Learned estimates of DFT results for real and hypothetical materials

We ran ML-r2SCAN+rVV10 on ZnAl2O4 (001) with a Nb (110) overlayer (remark: this method failed a lab check) and found that its work of separation is 1.4 J/m². We ran ML-r2SCAN on Cs6 Hf1 O8 Rb2 Sn1 (Pc, #7) and found that its bulk modulus is 30 GPa. When Si0.81Mg0.19O1.81 glass is calculated with ML-r2SCAN (remark: a learned potential made the glass), the formation energy is -2.9 eV/atom. When Sb1 Sc1 (Fm-3m, #225) is calculated with ML-PBEsol, the phonon-limited resistivity at 300 K is 16 μΩ cm. We ran ML-r2SCAN on glassy Ti0.49Fe0.26B0.25 (remark: a learned potential made the glass) and found that its density is 5.4 g/cm³. When the Ti2CCl2–1L-MoTe2 interface is calculated with ML-r2SCAN+rVV10 with HSE06 band edges (remark: this method failed a lab check), the electron barrier is 1.0 eV. We ran ML-r2SCAN+rVV10 on C16H20MnN10O4S2 (P-1, #2) and found that its mean electron effective mass is 6 m_e. We ran ML-HSE06 on Na2BeRhO4 (P2/c) and found that its formation energy is -1.6 eV/atom. When amorphous Ta oxynitride with 54% N is calculated with ML-r2SCAN with HSE06's shift (remark: a learned potential made the glass; this method failed a lab check), the estimated Tauc gap is 3.1 eV. We ran ML-r2SCAN on the (10-11) surface of MgBe2Ti4N6 (R3m) and found that its surface energy is 1.9 J/m2. We ran ML-r2SCAN+rVV10 with HSE06 band edges on F-43m BP(110) on F-43m InAs(100) and found that its valence offset (film less substrate) is -0.3 eV. We ran ML-HSE06 with spin–orbit coupling on the AlAs1−xSbx (x = 0.5)/InxAl1−xP (x = 0.8125) heterojunction, (001) orientation, at the in-plane lattice constant of InAs0.25P0.75 (remark: this method failed a lab check) and found that its hole barrier from the first layer into the second is 0.4 eV. When Cu13 Pd15 Pt3 Tb3 (P-6m2, #187) is calculated with ML-r2SCAN, the shear modulus is 52 GPa. We ran ML-r2SCAN+rVV10 on monolayer MoSi2N4 on Td-MoTe2 and found that its unrelaxed work of separation is 0.3 J/m². When Ga2 Hf2 O7 (P21/c, #14) is calculated with ML-r2SCAN, the electronic permittivity is 3.8. We ran ML-HSE06 with spin–orbit coupling on the HgxZn1−xSe (x = 0.5625)/CdS heterojunction, (001) orientation, at the in-plane lattice constant of InP (remark: this method failed a lab check) and found that its electron barrier from the first layer into the second is 0.6 eV. We ran ML-r2SCAN+rVV10 on Bi0.1P0.74Te0.16 glass (remark: a learned potential made the glass) and found that its Young's modulus is 31 GPa. We ran ML-HSE06 on a C-on-Al substitution (C_Al) in Al1 Cu1 Mg1 O3 (R3m, #160) (remark: further charges may be stable) and found that its transition level above valence band (0/-1) is 2.8 eV. When Ag6 Ga9 Ni17 (Pmmm, #47) is calculated with ML-r2SCAN, the phonon-limited resistivity at 300 K is 13 μΩ cm. When Al16 C16 Ti1 Zr3 (P-3m1, #164) is calculated with ML-r2SCAN, quasi-harmonic to first order, the mean linear thermal expansion at 300 K by r2SCAN is 6 10⁻⁶/K. When amorphous Co78Al15Ti7 is calculated with ML-r2SCAN (remark: a learned potential made the glass), the formation energy is 0.0 eV/atom. When Ir2 Ni3 P3 (I4/mmm, #139) is calculated with ML-r2SCAN, the plasma frequency is 4.0 eV. When a neutral Zn vacancy in Sc3AgZn2 (Cmmm) (Zn-rich) is calculated with ML-r2SCAN, the formation energy is 1.7 eV. We ran ML-r2SCAN on glassy Co0.76Fe0.14Y0.07B0.03 (remark: a learned potential made the glass) and found that its formation energy is 0.0 eV/atom.